# A fitted model's guesses for known or invented materials

Calculations on a tetragonal intermetallic HfTi₂In₄(0 0 1) slab [I4/mmm] with ML-r2SCAN yield a surface energy of 1.21 J/m². Calculations on a rhombohedral CaThSi₄C₂(0001) slab [R3̄m] with ML-r2SCAN yield a surface energy of 1.02 J/m². With ML-r2SCAN+rVV10, we obtain for a cubic silver mercury antimonide AgHgSb(2 1 0) slab [F4̄3m] a surface energy of 0.54 J/m². With ML-r2SCAN, we obtain for the (001) surface of Pt2Zn [I4/mmm] a surface energy of 1.70 J/m². With ML-r2SCAN, we obtain for an orthorhombic yttrium zirconium nitride Y₂ZrN(1 0 0) slab [Cmmm] a surface energy of 1.11 J/m². Calculations on the (10-10) surface of AcMnGe3 [P63/mmc] with ML-PBEsol yield a surface energy of 1.01 J/m². Calculations on an orthorhombic radium thorium oxide RaThO₃(3 0 1) slab [Pnma] with ML-r2SCAN yield a surface energy of 0.95 J/m². With ML-r2SCAN, we obtain for the (110) surface of YB6 [Pm-3m] a surface energy of 1.72 J/m². Calculations on a triclinic strontium bismuth oxide Sr₇Bi₈O₂₄(1 0 1) slab [P1] with ML-r2SCAN yield a surface energy of 0.73 J/m². Calculations on the (213) surface of BaCu2S2 [I4/mmm] with ML-r2SCAN+rVV10 yield a surface energy of 0.67 J/m². With ML-LDA, we obtain for an orthorhombic cobalt palladium telluride Co₂Pd₂Te(1 3 1) slab [Fdd2] a surface energy of 1.19 J/m². Calculations on the (10-11) surface of Dy2Ir3Al [R-3m] with ML-r2SCAN yield a surface energy of 1.87 J/m².